Approximate values from a learned model for known or invented materials:

With ML-r2SCAN+rVV10, we obtain for germanium (111) (Fd-3m) covered by gallium antimonide (110) (F-43m) (remark: this method failed a lab check) an interface separation energy of 1.4 J/m2.
With ML-r2SCAN+rVV10, we obtain for niobium nitride (10-10) (P-6m2) covered by scandium trialuminide (100) (Pm-3m) (remark: this method failed a lab check) an interface separation energy of 2.7 J/m2.